monoclinic Ag3 As2 K3 Se4 Zr2 (C2/m), neutral vacancy on the Ag sublattice (VAg), Ag-rich conditions by ML-r2SCAN => defect formation enthalpy ΔHf 0.2 eV
monoclinic As3 Bi1 S10 Sc1 V1 (Cm), neutral vacancy on the S sublattice (v(S)), S-rich conditions by ML-r²SCAN+rVV10 => defect formation enthalpy ΔHf 0.9 eV
MnCo6In5 (P1), neutral In vacancy, In-rich by ML-r2SCAN => defect formation enthalpy ΔHf 1.2 eV
tetragonal F2 Pd1 (P4_2/mnm), neutral vacancy on the F sublattice (VF), F-rich conditions by ML-r2SCAN => defect formation enthalpy ΔHf 3.9 eV
monoclinic Bi8 Cs1 Hf3 Lu4 (P2_1), neutral vacancy on the Cs sublattice (VCs), Cs-rich conditions by ML-r2SCAN => defect formation enthalpy ΔHf 1.3 eV
orthorhombic Mn1 Rb1 Se4 Ta1 (Pmm2), neutral vacancy on the Se sublattice (VSe), Se-rich conditions by ML-r²SCAN+rVV10 => defect formation enthalpy ΔHf 2.9 eV
Na2BeSe2 (P-4m2), neutral Be vacancy, Be-rich by ML-r²SCAN+rVV10 => defect formation enthalpy ΔHf 2.6 eV
AgZn19Ge20Cr40 (P1), neutral Cr vacancy, Cr-rich by ML-r2SCAN => defect formation enthalpy ΔHf -0.1 eV